Neural-network predictions for real and hypothetical materials (not calculations).

InAlAs$_{2}$(001)–NiSb interface
functional: ML-DFT (r2SCAN)
energy per unit interface area: 0.90 J/m2

Ge(110)–CoSn$_{2}$ interface
functional: ML-DFT (r2SCAN)
energy per unit interface area: 0.66 J/m2